| Crystal | Space group | Case | Theory | Remark | Result |
|---|---|---|---|---|---|
| ScGa2 on AlN(10-10) | - | - | ML-r²SCAN with HSE06 band edges | this method failed a lab check | barrier height ΦBn 2.38 eV |
| Ca4PO5 | I4/m | (110) facet, from the bulk band edges | ML-r²SCAN+U | - | valence band maximum below the vacuum level 2.76 eV |
| AgNbO3/Ba0.5Sr0.5Ti0.25Ge0.75O3 heterojunction (substrate: SrTiO3(001)) | - | - | an ML model of a dielectric-dependent hybrid+SOC | this method failed a lab check | valence band step from the second layer to the first layer 0.72 eV |
| amorphous SiO2/HfO2 gate stack with 75% Lu–25% Sm oxide dipole layer | - | - | ML-DFT-r2SCAN | a learned potential made the glass; this method failed a lab check; the HfO2 is largely crystalline | change in threshold voltage -0.300 V |
| amorphous Hf0.7N0.3O2.15/4H-SiC insulator-semiconductor interface | - | - | ML-r²SCAN with hybrid band edges | a learned potential made the glass; this method failed a lab check | conduction-edge offset (insulator relative to the semiconductor) 0.62 eV |
| Sc2TeSe2 | Pnma | (301) facet | ML-r²SCAN+rVV10 | - | surface energy σ 0.60 J m⁻² |
| GaAs0.1875P0.8125/In0.9375Ga0.0625As0.125P0.875 on InAs(001) | - | - | ML-HSE06+SOC | this method failed a lab check | valence band step from the second layer to the first layer 0.39 eV |
| MnMoO4 | C2/m | (11-1) surface, from the bulk band edges | ML-DFT-HSE06 | - | valence band maximum below the vacuum level 6.53 eV |
| Hg11TcAs24 | C222 | (010) facet | ML-DFT-r2SCAN | - | surface energy σ 0.23 J m⁻² |
| post-spinel lithium manganate | - | - | ML-r²SCANh | - | static dielectric constant 15.7 |
| Ru4In3Nb6Zr | Amm2 | - | ML-DFT-r2SCAN | - | predicted band-gap energy 0.00 eV |
| amorphous hafnium magnesium oxynitride (Hf0.9Mg0.1O1.157N0.496) | - | - | ML-r²SCAN+rVV10 | a learned potential made the glass | elastic modulus 160 GPa |